Within ML-r²SCAN+rVV10, a CuZn(110) coating on MnP-type NiGe(111) (remark: this method failed a lab check) is found to have an interface separation energy of 2.47 J/m².
Phosphorus on the zinc site (P_Zn) in ZnPO3F (No. 2) (under the most favorable growth conditions for the defect) was studied in ML-r²SCAN with HSE06 band edges (remark: further charges may be stable), where its defect formation energy E^f for a mid-gap Fermi level equals 1.89 eV.
Strontium on the hafnium site (Sr_Hf) in HfSrP2 (No. 122) was studied in ML-r²SCAN with HSE06 band edges (remark: further charges may be stable), where its trap level E_t − E_v (0/-) equals 0.48 eV.
Sc5Sb6S10 (No. 2) was studied in ML-r²SCAN+rVV10, where its shear modulus equals 21.1 GPa.
cubic Mo(110) on top of cubic AgI(110) was studied in ML-r²SCAN+rVV10 with HSE06 band edges (remark: this method failed a lab check), where its n-SBH equals 0.48 eV.
Within ML-r²SCAN+rVV10, a Pd(111) coating on rutile-type MgF2(101) (remark: this method failed a lab check) is found to have an interface separation energy of 0.59 J/m².
Within ML-r²SCAN with HSE06's shift, amorphous Si61B21Se18 oxide (remark: a learned potential made the glass; this method failed a lab check) is found to have a predicted Tauc optical gap of 5.62 eV.
Within ML-r²SCAN+rVV10, MgPbCl4 (No. 12) is found to have a predicted band gap of 3.93 eV.